Surrogate-model predictions

Crystal  Symmetry  Case  Theory  Remark  Result
monoclinic hafnium(IV) oxide  P2$_{1}$/c, monoclinic  $\mathrm{Mn_{i}}$-$\mathrm{Ba_{Hf}}$ associate  estimated HSE  shallow levels aren't counted  (3+/2+) charge transition level above the VBM 1.21 eV
monoclinic ZrO2  P21/c  Ba on Zr's site next to Si on Zr's site  ML-estimated HSE  shallow levels aren't counted  (+/0) charge transition level above the VBM 0.6 eV